| Compound | Method | Remark | Density [g/cm³] |
|---|---|---|---|
| amorphous Ge58Sb5Te32Se5 | ML-r2SCAN+rVV10 | a learned potential made the glass | 5.4 |
| amorphous Fe47B24Sc29 | ML-DFT (r2SCAN) | a learned potential made the glass | 5.2 |
| amorphous Ga32Te18Se50 | ML-r2SCAN+rVV10 | a learned potential made the glass | 4.9 |
| amorphous Y33Te67 | ML-r2SCAN+rVV10 | a learned potential made the glass | 5.5 |
| amorphous Mo38Ti12W9B41 | ML-DFT (r2SCAN) | a learned potential made the glass | 8.8 |
| amorphous 74.3SiO2·20.9SrO·4.7Y2O3 | ML-r2SCAN+rVV10 | a learned potential made the glass | 3.1 |
| amorphous 66.3SiO2·28.4ZnO·5.3In2O3 | ML-r2SCAN+rVV10 | a learned potential made the glass | 3.3 |
| amorphous ZrLaOxNy (Zr:La = 96:4, O:N = 50:50) | ML-r2SCAN+rVV10 | a learned potential made the glass | 5.6 |
| amorphous Ge16Se56S28 | ML-r2SCAN+rVV10 | a learned potential made the glass | 3.6 |
| amorphous 75.7SiO2·8.1P2O5·8.6BaO·7.6MgO | ML-r2SCAN+rVV10 | a learned potential made the glass | 2.6 |
| amorphous Si0.76B0.24O0.882N0.665 | ML-r2SCAN+rVV10 | a learned potential made the glass | 2.5 |
| amorphous Si44Ta33B23 oxynitride with 17% N | ML-r2SCAN+rVV10 | a learned potential made the glass | 4.4 |
| amorphous 36.1Y2O3·28.6Al2O3·31.9SiO2·3.4B2O3 | ML-r2SCAN+rVV10 | a learned potential made the glass | 4.0 |
| amorphous 79.5ZrO2·20.5Ta2O5 | ML-r2SCAN+rVV10 | a learned potential made the glass | 6.5 |
| amorphous 34.6Ga2O3·46.2ZrO2·19.2Nb2O5 | ML-r2SCAN+rVV10 | a learned potential made the glass | 5.1 |
| amorphous Zr30Ti30Si23Nb17 oxide | ML-r2SCAN+rVV10 | a learned potential made the glass | 4.1 |
| amorphous Ge31Te46Se23 | ML-r2SCAN+rVV10 | a learned potential made the glass | 5.0 |
| amorphous (TiO2)0.54(ZrO2)0.34(SiO2)0.12 | ML-r2SCAN+rVV10 | a learned potential made the glass | 4.3 |
| amorphous Si0.37Zr0.33Hf0.3O1.24N0.507 | ML-r2SCAN+rVV10 | a learned potential made the glass | 5.8 |
| amorphous Sb26Ge19Ag4Se51 | ML-r2SCAN+rVV10 | a learned potential made the glass | 5.2 |
| amorphous 58.5SiO2·17Y2O3·17.5GeO2·7SrO | ML-r2SCAN+rVV10 | a learned potential made the glass | 3.6 |
| amorphous In83W10Ga7 oxide | ML-r2SCAN+rVV10 | a learned potential made the glass | 6.9 |
| amorphous Zn54In31Sn15 oxide | ML-r2SCAN+rVV10 | a learned potential made the glass | 6.3 |
| amorphous Ni48Ti30Zr22 | ML-DFT (r2SCAN) | a learned potential made the glass | 7.0 |